crystal & functional & result \\
\hline
Fm-3m ThGe(100) on Fm-3m PaN(100) & ML-r²SCAN+rVV10 & contact potential difference Φ(ThGe) − Φ(PaN) 1.20 eV \\
Pm-3m TmIn3(111) on Pm-3m LaPd3(111) & ML-r²SCAN+rVV10 & contact potential difference Φ(TmIn$_{3}$) − Φ(LaPd$_{3}$) 0.35 eV \\
Fm-3m TiN(100) on P4/nmm HfSiS(001) & ML-r²SCAN+rVV10 & contact potential difference Φ(TiN) − Φ(HfSiS) -1.83 eV \\
P6$_{3}$/mmc Mg(0001) on I4/mcm Mo$_{5}$Ge$_{3}$(110) & ML-r²SCAN+rVV10 & contact potential difference Φ(Mg) − Φ(Mo$_{5}$Ge$_{3}$) -0.69 eV \\
Fm-3m ScAs(100) on Fm-3m Cu(111) & ML-r²SCAN+rVV10 & contact potential difference Φ(ScAs) − Φ(Cu) -0.59 eV \\
Pm-3m Sc$_{3}$InN(110) on P6$_{3}$/mmc Ti$_{2}$AlN(0001) & ML-r²SCAN+rVV10 & contact potential difference Φ(Sc$_{3}$InN) − Φ(Ti$_{2}$AlN) -1.93 eV \\
Pbcn W$_{2}$C(111) on Pnma Ni$_{2}$Si(100) & ML-r²SCAN+rVV10 & contact potential difference Φ(W$_{2}$C) − Φ(Ni$_{2}$Si) -0.29 eV \\
I-4 Ni3P(110) on Pm-3m ThRh3(100) & ML-r²SCAN+rVV10 & contact potential difference Φ(Ni$_{3}$P) − Φ(ThRh$_{3}$) 0.18 eV \\
Pm-3m ZrRu(110) on P-6m2 WC(10-10) & ML-r²SCAN+rVV10 & contact potential difference Φ(ZrRu) − Φ(WC) -1.16 eV \\
P-3m1 Co$_{2}$AlSi$_{2}$(0001) on Pm-3m YPt$_{3}$(111) & ML-r²SCAN+rVV10 & contact potential difference Φ(Co$_{2}$AlSi$_{2}$) − Φ(YPt$_{3}$) 0.62 eV \\
Pnma PtSi(011) on P6/mmm ScB$_{2}$(10-11) & ML-r²SCAN+rVV10 & contact potential difference Φ(PtSi) − Φ(ScB$_{2}$) 1.22 eV \\
Fm-3m Au(111) on Fm-3m NiSi2(111), fit 2 & ML-r²SCAN+rVV10 & contact potential difference Φ(Au) − Φ(NiSi$_{2}$) 0.59 eV \\